Surrogate-model predictions for real and hypothetical materials (not simulated directly).

orthorhombic Sr₃SiO(100) on a tetragonal Ga₂AsP(112) [zincblende (110)] substrate / ML-r2SCAN+rVV10 with HSE06 band edges / valence offset (film less substrate): 0.66 eV
orthorhombic K₂S₃(110) on a tetragonal Bi₂O₂Se(101) substrate / ML-r2SCAN+rVV10 with HSE06 band edges / valence offset (film less substrate): 0.03 eV
cubic CuCl(110) on a cubic AlSb(110) substrate / ML-r2SCAN+rVV10 with HSE06 band edges / valence offset (film less substrate): -1.04 eV
cubic GaP(110) on a tetragonal NdOCl(001) substrate / ML-r2SCAN+rVV10 with HSE06 band edges (remark: 4f levels left out) / valence offset (film less substrate): 2.25 eV